Estimates, from a fitted model

Table. ML-estimated Debye temperature [K].
Sc2SiNi3 (No. 194) is 461
LaAl4AgSi2 is 386
Pb0.6Si0.4 (lead silicide) is 166
Al0.3Fe6Si5Rh0.7 is 589
intermetallic GdTaNbFe (No. 229) is 242
MnPtCuPdAu is 245
intermetallic LaRu5 is 282
intermetallic ErW2 is 264
YMn10Ge2 (yttrium manganese germanide) (No. 139) is 397
intermetallic Ta0.8Zr0.2 is 232
NdB2Ru is 413
RbN (rubidium nitride) (No. 225) is 167
CaCrFeP2 (calcium chromium iron phosphide) is 386
Tl2Te4Cd3 is 129
YPtB3 is 445
YPdGe3 (yttrium palladium germanide) is 275
intermetallic TiMgAu2 is 221
Ga3B4S9 is 293
ZnRh2Se4 (zinc rhodium selenide) is 256
W0.63Mo0.37 is 401
Sr3Si8As14 is 278
Tl2CS3 is 137
Zr2Ni0.85Fe0.15 is 225
Mn(YO2)2 is 467